Machine-learning estimates, not calculations

| formula | method | remark | interfacial work of separation [J/m2] |
|---|---|---|---|
| cubic TbHg (111)/trigonal Sb₂Te (0001) junction | estimated r2SCAN+rVV10 | - | 2.19 |
| Pm-3m YAg(111) on P63/mmc Na3Sb(0001) | estimated r2SCAN+rVV10 | this method failed a lab check: work of separation | 1.3 |
| cubic YRh₂ (110)/rhombohedral HgIn (01-12) junction | estimated r2SCAN+rVV10 | - | 2.71 |
| rhombohedral calcium cyanamide (01-12)/monoclinic strontium metaniobate (010) junction | estimated r2SCAN+rVV10 | - | 0.8 |
| rhombohedral PdCoO₂ (01-15)/tungsten (100) (Im-3m) junction | estimated r2SCAN+rVV10 | - | 4.45 |
| cubic dirhodium phosphide (110)/cubic calcium (111) junction | estimated r2SCAN+rVV10 | - | 2.9 |
| cubic NiMnSb (110)/rhombohedral zinc metatitanate (10-14) junction | estimated r2SCAN+rVV10 | this method failed a lab check: work of separation | 1.29 |
| Pm-3n V3Si(110) on I4/mmm HfH2(112) | estimated r2SCAN+rVV10 | - | 3.56 |
| R-3m PtCoO2(0001) on Pnma TiSi(210) | estimated r2SCAN+rVV10 | - | 5.66 |
| rhombohedral Bi₄Se₃ (0001)/cubic rhodium silicide (111) junction | estimated r2SCAN+rVV10 | - | 1.45 |
| rhombohedral calcium hexafluoroplatinate (01-12)/tetragonal Ba₂TiSi₂O₈ (110) junction | estimated r2SCAN+rVV10 | - | 0.93 |
| orthorhombic dicobalt silicide (001)/tetragonal Ba₂Nb₅O₉ (001) junction | estimated r2SCAN+rVV10 | - | 1.76 |
| tetragonal niobium tetratelluride (110)/tetragonal indium (110) junction | estimated r2SCAN+rVV10 | - | 0.69 |
| hexagonal thulium (0001)/cubic hafnium oxide (111) junction | estimated r2SCAN+rVV10 | this method failed a lab check: work of separation | 2.31 |
| cubic TbMg (100)/cubic copper(I) iodide (100) junction | estimated r2SCAN+rVV10 | this method failed a lab check: work of separation | 1.96 |
| P4/nmm CuMnAs(100) on P63/mmc Hf(10-10) | estimated r2SCAN+rVV10 | - | 3.24 |
| R-3c LaAlO3(11-20) on R-3m Sr3V2O8(01-12) | estimated r2SCAN+rVV10 | - | 1.29 |
| P63mc Ru7B3(0001) on R-3m Sb2Te2Se(0001) | estimated r2SCAN+rVV10 | this method failed a lab check: work of separation | 2.26 |
| cubic sodium chloride (100)/cubic strontium sulfide (100) junction | estimated r2SCAN+rVV10 | - | 0.31 |
| Rh(111) on CdF2(111) (fluorite structure) | estimated r2SCAN+rVV10 | this method failed a lab check: a work of adhesion's change between two substrates | 0.98 |
| I4/mcm Ta2Si(112) on Pm-3m Ni3Si(111) | estimated r2SCAN+rVV10 | - | 4.57 |
| orthorhombic scandium monogermanide (001)/trigonal calcium iodide (0001) junction | estimated r2SCAN+rVV10 | this method failed a lab check: work of separation | 0.29 |
| cubic platinum (111)/tetragonal copper gallium diselenide (101) junction | estimated r2SCAN+rVV10 | this method failed a lab check: work of separation | 1.68 |
| hexagonal nickel antimonide (10-10)/rhombohedral RbDyO₂ (10-14) junction | estimated r2SCAN+rVV10 | this method failed a lab check: work of separation | 0.57 |
| cubic potassium (110)/orthorhombic magnesium tetraboride (100) junction | estimated r2SCAN+rVV10 | this method failed a lab check: work of separation | 0.96 |
| Pm-3m ScPd3(100) on Fm-3m GdSb(100) | estimated r2SCAN+rVV10 | - | 2.66 |
| cubic niobium (100)/orthorhombic scandium(III) telluride (001) junction | estimated r2SCAN+rVV10 | this method failed a lab check: work of separation | 1.63 |
| cubic magnesium selenide (100)/cubic potassium nickel trifluoride (100) junction | estimated r2SCAN+rVV10 | - | 0.75 |
| trigonal silver subfluoride (01-11)/monoclinic Cu₂SiSe₃ (010) junction | estimated r2SCAN+rVV10 | this method failed a lab check: work of separation | 0.9 |
| titanium aluminide (101)/ditantalum silicide (112) (CuAl2 type) | estimated r2SCAN+rVV10 | this method has passed no lab check, and failed one on pairs that react | 3.69 |
| rhombohedral SrSn₂As₂ (0001)/tetragonal titanium diantimonide (110) junction | estimated r2SCAN+rVV10 | - | 0.78 |
| hexagonal titanium diboride (0001)/hexagonal yttrium disilicide (10-11) junction | estimated r2SCAN+rVV10 | - | 3.8 |